Machine-learning estimates, not calculations

ML-estimated HSE06 predicts that F occupying one O site paired with one Cu atom in an interstitial position at nearest-neighbour distance in m-HfO2 has a complex binding energy, F_O(+1) + Cu_i(+1) → F_O–Cu_i(+2) of -0.09 eV. surrogate HSE06 predicts that the Zr vacancy and Al at a site normally held by Zr side by side in baddeleyite (ZrO2) has a charge-neutral pair binding energy of 1.09 eV. ML-predicted HSE06 gives Ge on the Si sublattice and an extra Ni atom between lattice sites side by side in c-Si a binding energy associated with Ge_Si(0) + Ni_i(0) → Ge_Si–Ni_i(0) of -0.07 eV. ML-predicted HSE06 predicts that Li replacing a Sn atom next to interstitial Li in rutile SnO2 has a binding energy of the complex formed via Li_Sn(0) + Li_i(+1) → Li_Sn–Li_i(+1) of 0.93 eV. estimated HSE06 predicts that the V_Ga defect directly beside the O interstitial in wurtzite GaN (remark: shallow levels aren't counted) has a location of ε(0/-1) above the valence band edge of 1.64 eV. ML-HSE06 predicts that Ca on In's site next to Zn on In's site in bixbyite In2O3 (remark: shallow levels aren't counted) has a thermodynamic charge transition level (-1/-2) from the valence band of 1.5 eV. surrogate r2SCAN predicts that Sb_i, q = +1 in ZnSe (zinc-blende) has a hopping barrier for long-range diffusion of 0.62 eV. ML-HSE06 gives the V_Zn defect and the V_In defect on neighbouring sites in InGaZnO4 [P2/m] (an ordered alloy) a charge-conserving binding energy for v_In(0) + v_Zn(-2) → v_In–v_Zn(-2) of 0.77 eV. ML-predicted HSE06 predicts that the B_Ga-In_Ga complex in β-Ga2O3 (remark: shallow levels aren't counted) has a transition level above valence band (+1/0) of 0.59 eV. surrogate HSE06 predicts that substitutional Mg on the Ti sublattice paired with Zr substituting for Ti in anatase TiO2 has a binding energy of the neutral pair of 0.06 eV. ML-estimated HSE06 gives substitutional Hf on the Ga site next to a single Mn interstitial in zinc-blende GaP a complex binding energy for total charge +2 of -0.11 eV. ML-HSE06 gives Nb at a site normally held by Mo as a nearest neighbour of Si occupying one Mo site in 2H-MoS2 [P63/mmc] (remark: shallow levels aren't counted) a (-2/-3) level measured from the valence band maximum of 1.26 eV. surrogate HSE06 gives a Nb atom occupying an Al site paired with a Sn atom occupying an Al site in 2H-AlN a binding energy (attraction positive) for Nb_Al(0) + Sn_Al(+1) → Nb_Al–Sn_Al(+1) of 0.25 eV. ML-estimated HSE06 gives the K_Si substitutional defect and a single O interstitial on neighbouring sites in β-Si3N4 a complex binding energy with E_F at mid-gap of 0.6 eV. surrogate HSE06 predicts that the Zr_Si substitutional defect in the first coordination shell of As on the Ge sublattice in SiGe, ordered as zinc blende (the real alloy is random) (remark: shallow levels aren't counted) has a +1/0 transition level relative to the CBM (downward) of 0.08 eV. surrogate HSE06 gives the Li_C substitutional defect as a nearest neighbour of a single Be interstitial in 4H-SiC [P63mc] a stabilization energy of the pair in Li_C(-2) + Be_i(+2) → Li_C–Be_i(0) of 3.88 eV. ML-predicted HSE06 predicts that the Cu_Si substitutional defect immediately neighbouring a single Sr atom replacing Si in alpha-quartz SiO2 (remark: shallow levels aren't counted) has a distance of the -1/-2 level below the conduction band of 4.2 eV. ML-estimated HSE06 gives interstitial Be with a single Zn atom replacing Cu as its nearest neighbour in cuprite Cu2O (remark: shallow levels aren't counted) a ε(+2/+1) above the valence band maximum of 0.43 eV. estimated r2SCAN predicts that Au interstitial with charge -1 in rhombohedral YOF has an activation energy for migration of 1.46 eV. ML-predicted HSE06 gives Zn substituting for Ge next to Zn at a site normally held by Ge in diamond-cubic Ge [Fd-3m] (remark: shallow levels aren't counted) a -2/-3 charge-state transition energy above the VBM of 0.49 eV. ML-r2SCAN gives N_O bound to a nearest-neighbour O vacancy in charge state +3 in LiTaO3 (rhombohedral) a migration barrier of 1.72 eV. surrogate HSE06 predicts that the 1NN complex of Mg occupying one B site with Sc substituting for B in hexagonal BN has a defect-pair binding energy for Mg_B(+1) + Sc_B(0) → Mg_B–Sc_B(+1) of 1.33 eV. ML-HSE06 predicts that the first-neighbour pair formed by Ge substituting for Al and the B_Al substitutional defect in rhombohedral LaAlO3 has a binding energy (positive if they attract) (B_Al(0) + Ge_Al(0) + e⁻ → B_Al–Ge_Al(-1)) of 0.23 eV. ML-HSE06 gives N on O's site next to N on O's site in fluorite CeO2 a binding energy of the neutral pair of 0.94 eV.